crystal, symmetry, system, method, remark, result
GaAs₁₋ₓSbₓ (x = 0.75)/AlAs₁₋ₓSbₓ (x = 0.6875) interface on ZnSe(001), -, -, ML-HSE06 + SOC, this method failed a lab check, ΔEc (AlAs₀.₃₁₂₅Sb₀.₆₈₇₅ relative to GaAs₀.₂₅Sb₀.₇₅) -0.24 eV
Ba2CuH4Cl, Ama2, "(100) surface, from the bulk band edges", ML-hybrid DFT (HSE06), -, ionization potential (IP) 4.38 eV